Rough figures, taken from calculations and perturbed at random.

Modelling N interstitial migration in rutile GeO2 (#136, charge state -1) with approximate DFT (r2SCAN), one finds that the migration barrier (in all three dimensions) is 2.08 eV.
Based on approximate hybrid DFT (HSE06), the transition level below conduction band (0/-1) for the N–Nb complex (N_O–Nb_Hf) in monoclinic HfO2 is estimated at about 0.77 eV.
Within the approximate r2SCAN (VASP, relaxed) approximation, the segregation energy from the bulk for the Se_Si impurity at film site 3 in wide sample 8 of the Si/a-Ti0.50Si0.50 interface (local coordination 6 Ti + 1 Si) takes the value about -2.68 eV.
Density functional theory with approximate HSE06 + SOC puts the shift of the electron barrier for As for Si in plane 5 (site 3, with 4 Si as neighbours) at a contact of amorphous Ti0.50Si0.50 on Si, wide sample 2 at about -0.43 eV.
Q: What is the approximate DFT (r2SCAN) solute-vacancy binding energy (positive if they attract) for Au-vacancy-assisted migration of Au-site Co in fcc Au (#225)? A: about 0.06 eV.
Within the approximate r2SCAN+rVV10 with HSE06 band edges approximation, the electron barrier from the lower sheet into the upper for 1L-PtSeTe/1L-HfSe2 (remark: unreliable, as it has next to no gap) takes the value 1.40 eV.
For reference, the approximate PBE0 transition level above valence band (+2/+1) for the Al–Mo complex (Al_In–Mo_In) in cubic In2O3 is 2.78 eV.
Next is the C–Ta complex (C_S–Ta_Mo) in molybdenite (MoS2) (#194), where approximate DFT (r2SCAN) puts the transition level above valence band (-1/-2) at about 0.50 eV.
The lowest energy found relative to the nearest pair (charge -2, 4.7 Å apart) obtained with approximate DFT (r2SCAN) for the Be–Si complex (Be_Ga–Si_As) in cubic GaAs is -0.44 eV.
At the approximate r2SCAN (VASP, unrelaxed, k points: 4, spin orbit: False) level, the shift of the electron barrier for a-Ni0.50(Si,Ge)0.50/Si0.5Ge0.5 contact sample 2 with Sn incorporated on Ge site 3 (layer 1, neighbouring atoms: 1 Ni, 1 Ge, 2 Si) is about -0.03 eV.
Applied to a Σ19(116) grain boundary in W with Cl in hole 1 and Cl in hole 2 and its tight atom taken out, approximate r2SCAN (VASP, on a learned potential's structure, coarse mesh) gives the segregation energy per defect as about -3.55 eV.
Approximate r2SCAN+rVV10 with HSE06 band edges hole barrier from the lower sheet into the upper for 1L-SnO/1L-WSi2N4 (remark: this method failed a lab check: barrier for holes): 0.7 eV.
For the hole barrier for a Hf2Au contact to O-terminated diamond(100) (remark: this method failed its lab check), the approximate r2SCAN with HSE06 band edges value is 2.14 eV.
The approximate DFT (r2SCAN) prediction for the vacancy formation energy of W migration by the vacancy mechanism in Ni (Fm-3m, fcc, on Ni's site, paired with a vacancy of Ni) is 1.77 eV.
